# Predictions of a model fitted to DFT for possibly hypothetical materials (not calculations)

[ML-r2SCAN+rVV10 with HSE06 band edges] hexagonal tungsten diselenide (0001)/mullite-type Bi2Al4O9(100), fit 2: hole barrier from the film into the substrate = 0.60 eV
[ML-r2SCAN+rVV10 with HSE06 band edges] Fm-3m ScN(100) on Pm-3m BaSnO3(100): hole barrier from the film into the substrate = 2.29 eV
[ML-r2SCAN+rVV10 with HSE06 band edges] tetragonal Si3Ge(112) [diamond structure (110)]/monoclinic hafnium triselenide (001): hole barrier from the film into the substrate = 0.21 eV
[ML-r2SCAN+rVV10 with HSE06 band edges] tetragonal magnesium hydride (110)/tetragonal cadmium germanium arsenide (101), fit 2: hole barrier from the film into the substrate = -2.65 eV
[ML-r2SCAN+rVV10 with HSE06 band edges] cubic calcium oxide (100)/orthorhombic tantalum(V) nitride (001): hole barrier from the film into the substrate = -1.60 eV
[ML-r2SCAN+rVV10 with HSE06 band edges] R-3m KBiS2(10-11) on P4/nmm BaHfN2(001): hole barrier from the film into the substrate = -1.47 eV
[ML-r2SCAN+rVV10 with HSE06 band edges] orthorhombic phosphorus pentoxide (100)/A-type neodymium oxide (0001) (remark: 4f levels left out): hole barrier from the film into the substrate = -4.48 eV
[ML-r2SCAN+rVV10 with HSE06 band edges] fluorite calcium fluoride (110)/tetragonal SrCu2O2(100): hole barrier from the film into the substrate = -4.65 eV
[ML-r2SCAN+rVV10 with HSE06 band edges] tetragonal copper cadmium germanium selenide (001)/rhombohedral germanium telluride (11-20): hole barrier from the film into the substrate = -0.29 eV
[ML-r2SCAN+rVV10 with HSE06 band edges] anti-bixbyite magnesium phosphide (110)/cubic indium phosphide (110): hole barrier from the film into the substrate = -0.65 eV
[ML-r2SCAN+rVV10 with HSE06 band edges] columbite magnesium niobate (010)/cubic lanthanum hafnate (110): hole barrier from the film into the substrate = -0.55 eV
[ML-r2SCAN+rVV10 with HSE06 band edges] spinel zinc thioaluminate (100)/cubic silicon(100), fit 2: hole barrier from the film into the substrate = -1.78 eV
[ML-r2SCAN+rVV10 with HSE06 band edges] hexagonal aluminum nitride (0001)B/trigonal hafnium diselenide (0001), fit 2: hole barrier from the film into the substrate = -0.41 eV
[ML-r2SCAN+rVV10 with HSE06 band edges] monoclinic arsenic telluride (100)/orthorhombic bismuth vanadate (001): hole barrier from the film into the substrate = 2.88 eV
[ML-r2SCAN+rVV10 with HSE06 band edges] monoclinic zirconium trisulfide (001)/monoclinic HZO(001) [ferroelectric hafnia (100)]: hole barrier from the film into the substrate = 1.66 eV
[ML-r2SCAN+rVV10 with HSE06 band edges] cuprite cuprous oxide (110)/monoclinic indium germanate (010): hole barrier from the film into the substrate = 2.72 eV
[ML-r2SCAN+rVV10 with HSE06 band edges] orthorhombic AlInN2(100) [wurtzite (11-20)]/4H silicon carbide (11-20): hole barrier from the film into the substrate = -0.98 eV
[ML-r2SCAN+rVV10 with HSE06 band edges] chalcopyrite magnesium germanium arsenide (001)/tetragonal lead titanate (100): hole barrier from the film into the substrate = 1.80 eV
[ML-r2SCAN+rVV10 with HSE06 band edges] hexagonal manganese telluride (0001)/orthorhombic barium metasilicate (001): hole barrier from the film into the substrate = 1.48 eV
[ML-r2SCAN+rVV10 with HSE06 band edges] tetragonal SrCu2O2(100)/hexagonal CaAgAs(10-10): hole barrier from the film into the substrate = -1.94 eV
[ML-r2SCAN+rVV10 with HSE06 band edges] cubic zinc selenide (110)/tetragonal BaAl2Te4(100): hole barrier from the film into the substrate = 0.00 eV
[ML-r2SCAN+rVV10 with HSE06 band edges] P63mc CdS(11-20) on Fm-3m KI(110): hole barrier from the film into the substrate = 0.34 eV
[ML-r2SCAN+rVV10 with HSE06 band edges] Pnma Ca2Ge(100) on P42/mnm GeO2(100): hole barrier from the film into the substrate = 4.04 eV
[ML-r2SCAN+rVV10 with HSE06 band edges] cubic lithium chloride (100)/cubic zinc selenide (100): hole barrier from the film into the substrate = -2.97 eV